Machine-learning estimates, not calculations

Within ML-predicted HSE06, Li on Ga's site next to Zn on Ga's site in zinc-blende GaP (F-43m) is found to have a pair binding energy for (Li_Ga-Zn_Ga)^-3 from Li_Ga^-2 + Zn_Ga^-1 (positive means attraction) of -0.72 eV.

A F-on-As substitution neighboring a Si-on-Ga substitution in zinc-blende GaAs was studied in ML-HSE06, where its pair binding energy for Fermi energy at the valence band edge (positive means attraction) equals -0.27 eV.

A Ga-on-B substitution neighboring a Si-on-B substitution in c-BN was studied in estimated HSE06, where its pair binding energy for (Ga_B-Si_B)^+1 from Ga_B^0 + Si_B^+1 (positive means attraction) equals -0.09 eV.

Li in an interstitial position neighboring Mn in an interstitial position in ferroelectric orthorhombic HfO2 was studied in ML-estimated HSE06, where its pair binding energy for (Li_i-Mn_i)^+5 from Li_i^+1 + Mn_i^+4 (positive means attraction) equals -0.45 eV.

Within ML-HSE06, interstitial Be next to interstitial Cr in 3C-SiC (F-43m) is found to have a pair binding energy for (Be_i-Cr_i)^+1 from Be_i^0 + Cr_i^+1 (positive means attraction) of 1.29 eV.

Within surrogate HSE06, a Mo-on-In substitution neighboring a W-on-In substitution in bixbyite In2O3 is found to have a pair binding energy for (Mo_In-W_In)^+6 from Mo_In^+3 + W_In^+3 (positive means attraction) of -2.61 eV.

Within estimated HSE06, a B-on-In substitution neighboring the Zn vacancy in InGaZnO4 (P2/m) (ordered alloy phase) is found to have a pair binding energy for neutral defects (positive means attraction) of 0.59 eV.

A Cl-on-O substitution neighboring N in an interstitial position in theta-Al2O3 was studied in estimated HSE06, where its pair binding energy for Fermi energy at the conduction band edge (positive means attraction) equals 0.44 eV.

A Ca-on-Zn substitution neighboring a Hf-on-Zn substitution in cubic ZnSe was studied in surrogate HSE06, where its pair binding energy for (Ca_Zn-Hf_Zn)^+1 from Ca_Zn^0 + Hf_Zn^+1 (positive means attraction) equals 0.11 eV.

Within estimated HSE06, a C-on-O substitution neighboring a Nb-on-Be substitution in wurtzite BeO is found to have a pair binding energy for (C_O-Nb_Be)^+3 from C_O^+1 + Nb_Be^+2 (positive means attraction) of 1.51 eV.

Within ML-estimated HSE06, B on Si's site next to vanadium (V, which isn't a vacancy) on Si's site in zinc-blende SiGe (F-43m) (an ordered alloy) is found to have a pair binding energy for (B_Si-vanadium_Si)^0 from B_Si^-1 + vanadium_Si^+1 (positive means attraction) of 0.26 eV.

Within ML-estimated HSE06, substitutional Ag neighboring substitutional Si in Ge-I is found to have a pair binding energy for (Ag_Ge-Si_Ge)^0 from Ag_Ge^0 + Si_Ge^0 (positive means attraction) of 0.03 eV.

Within estimated HSE06, a Br-on-F substitution neighboring a C-on-F substitution in fluorite CaF2 is found to have a pair binding energy for (Br_F-C_F)^-2 from Br_F^0 + C_F^-2 (positive means attraction) of 0.86 eV.

Within estimated HSE06, a Mo-on-Ga substitution neighboring a Sr-on-Ga substitution in monoclinic Ga2O3 is found to have a pair binding energy for (Mo_Ga-Sr_Ga)^+2 from Mo_Ga^+3 + Sr_Ga^-1 (positive means attraction) of 1.25 eV.

Within estimated HSE06, Mn in an interstitial position neighboring Na in an interstitial position in diamond cubic Si is found to have a pair binding energy for (Mn_i-Na_i)^0 from Mn_i^0 + Na_i^+1 + e⁻ (positive means attraction) of 0.35 eV.

A B-on-La substitution neighboring a P-on-La substitution in rhombohedral perovskite LaAlO3 was studied in ML-estimated HSE06, where its pair binding energy for Fermi energy at the valence band edge (positive means attraction) equals 0.57 eV.